# Neural-network predictions for materials that may not exist (not first-principles results)

crystal, theory, remark, modulus of elasticity [GPa]
amorphous Ca58Si34Co8 oxide, ML-r2SCAN+rVV10, a learned potential made the glass, 73
"amorphous Hf-Zr-O-N (cation ratio Hf:Zr = 86:14, N/(N+O) = 0.35)", ML-r2SCAN+rVV10, a learned potential made the glass, 162
amorphous Co61Al39 oxide, ML-r2SCAN+rVV10, a learned potential made the glass, 130
amorphous Sb25Ge10Se54S11, ML-r2SCAN+rVV10, a learned potential made the glass, 17
amorphous Fe77Y11B7W5, ML-r2SCAN meta-GGA, a learned potential made the glass; the modulus is about 15% above a fully relaxed glass's, 114
"amorphous Hf-Ge-O-N (cation ratio Hf:Ge = 95:5, N/(N+O) = 0.47)", ML-r2SCAN+rVV10, a learned potential made the glass, 164
amorphous Hf43Ti30Al27 oxide, ML-r2SCAN+rVV10, a learned potential made the glass, 144
"Fe–Co–B glass (48 at.% Fe, 28 at.% Co and 24 at.% B)", ML-r2SCAN meta-GGA, a learned potential made the glass; the modulus is about 15% above a fully relaxed glass's, 188
"amorphous Sr–C–N–H (7 at.% Sr, 76 at.% C, 7 at.% N and 10 at.% H, density 2.438 g/cm³)", ML-r2SCAN+rVV10, a learned potential made the glass, 242
"Fe–Co–B–P glass (71 at.% Fe, 15 at.% Co, 7 at.% B and 7 at.% P)", ML-r2SCAN meta-GGA, a learned potential made the glass; the modulus is about 15% above a fully relaxed glass's, 153
amorphous Nb21Co48Fe31, ML-r2SCAN meta-GGA, a learned potential made the glass; the modulus is about 15% above a fully relaxed glass's, 155
amorphous Al0.41Ti0.4Pb0.19Ox, ML-r2SCAN+rVV10, a learned potential made the glass, 92
amorphous Ti54Nb46 oxide, ML-r2SCAN+rVV10, a learned potential made the glass, 94
"amorphous In–Se–S (7 at.% In, 81 at.% Se and 12 at.% S)", ML-r2SCAN+rVV10, a learned potential made the glass, 14
amorphous AlTiTaOx (Al:Ti:Ta = 83:11:6), ML-r2SCAN+rVV10, a learned potential made the glass, 156
"amorphous Ge–As–Se–S (11 at.% Ge, 40 at.% As, 41 at.% Se and 8 at.% S)", ML-r2SCAN+rVV10, a learned potential made the glass, 17
amorphous Al45Ge42Si10Hf3 oxide, ML-r2SCAN+rVV10, a learned potential made the glass, 96
"amorphous Sb–Te–Se (15 at.% Sb, 30 at.% Te and 55 at.% Se)", ML-r2SCAN+rVV10, a learned potential made the glass, 18
"amorphous Zr-Hf-O-N (cation ratio Zr:Hf = 66:34, N/(N+O) = 0.39)", ML-r2SCAN+rVV10, a learned potential made the glass, 154
amorphous Zn0.51Ga0.31Si0.18Ox, ML-r2SCAN+rVV10, a learned potential made the glass, 89
"Ca–La–Cu glass (45 at.% Ca, 30 at.% La and 25 at.% Cu)", ML-r2SCAN meta-GGA, a learned potential made the glass; the modulus is about 15% above a fully relaxed glass's, 24
amorphous Al0.57Ti0.32Ta0.11Ox, ML-r2SCAN+rVV10, a learned potential made the glass, 140
amorphous In0.6Ti0.4Ox, ML-r2SCAN+rVV10, a learned potential made the glass, 112
amorphous Zr48Ni28P24, ML-r2SCAN meta-GGA, a learned potential made the glass; the modulus is about 15% above a fully relaxed glass's, 127
"Mo–Cu–Si glass (84 at.% Mo, 11 at.% Cu and 5 at.% Si)", ML-r2SCAN meta-GGA, a learned potential made the glass; the modulus is about 15% above a fully relaxed glass's, 169
"niobium-boron glass (70 at.% Nb and 30 at.% B, density 2.341 g/cm³)", ML-r2SCAN+rVV10, a learned potential made the glass, 196
amorphous Te74In26 oxide, ML-r2SCAN+rVV10, a learned potential made the glass, 49
amorphous Hf61Al39 oxynitride with 50% N, ML-r2SCAN+rVV10, a learned potential made the glass, 169
amorphous Zr32In23Si23La22 oxide, ML-r2SCAN+rVV10, a learned potential made the glass, 97
amorphous Si85C8N7 at 1.629 g/cm³, ML-r2SCAN+rVV10, a learned potential made the glass, 59
amorphous Sn0.44In0.33Ti0.23Ox, ML-r2SCAN+rVV10, a learned potential made the glass, 119
amorphous B81C19 at 1.886 g/cm³, ML-r2SCAN+rVV10, a learned potential made the glass, 211